compound	method	remark	result
amorphous As46Ti28Ta26 oxynitride with 35% N	ML-r2SCAN meta-GGA	a learned potential made the glass	predicted gap with tail states 2.11 eV
amorphous La64Si22Ti14 oxide	ML-r2SCAN meta-GGA	a learned potential made the glass	predicted gap with tail states 3.80 eV
a-Si–Al–Ta–O–N (19.1 at.% Si, 9.3 at.% Al, 9 at.% Ta, 38.8 at.% O and 23.8 at.% N)	ML-HSE06 hybrid DFT	a learned potential made the glass	predicted gap with tail states 3.50 eV
a-GeSe (atomic ratio Ge:Se = 33:67)	ML-r2SCAN+D3	a learned potential made the glass	predicted gap without tail states 1.65 eV
amorphous Ge14Sb14Te49Se23	ML-r2SCAN+D3	a learned potential made the glass	predicted gap without tail states 1.11 eV
a-Si–Al–La–O–N (20.3 at.% Si, 9.2 at.% Al, 8.8 at.% La, 49.3 at.% O and 12.3 at.% N)	ML-HSE06 hybrid DFT	a learned potential made the glass	predicted gap with tail states 4.54 eV
a-Si–Mg–Y–O (20.8 at.% Si, 10.2 at.% Mg, 6.8 at.% Y and 62.1 at.% O)	ML-HSE06 hybrid DFT	a learned potential made the glass	predicted gap with tail states 5.64 eV
amorphous Si40Sr40Ga20 oxynitride with 34% N	ML-r2SCAN meta-GGA	a learned potential made the glass	predicted gap with tail states 2.76 eV
a-GeSbTeSe (atomic ratio Ge:Sb:Te:Se = 17:15:43:25)	ML-HSE06 hybrid DFT	a learned potential made the glass	predicted gap without tail states 1.53 eV
Si₆₁Sb₁₅S₂₄ glass	ML-r2SCAN+D3	a learned potential made the glass	predicted gap without tail states 1.51 eV
amorphous Ge82Ta11Y7 oxynitride with 25% N	ML-r2SCAN meta-GGA	a learned potential made the glass	predicted gap with tail states 2.74 eV
a-Ga–Al–Sr–Ti–O (19.8 at.% Ga, 13.4 at.% Al, 4.9 at.% Sr, 2.4 at.% Ti and 59.5 at.% O)	ML-HSE06 hybrid DFT	a learned potential made the glass	predicted gap with tail states 4.59 eV